ML-r2SCAN+U predicts that Ni8Pt3O11 [R-3m] has a shear modulus of 71 GPa.
ML-r2SCAN gives MgSc2S4 [Pbam] a shear modulus of 43.5 GPa.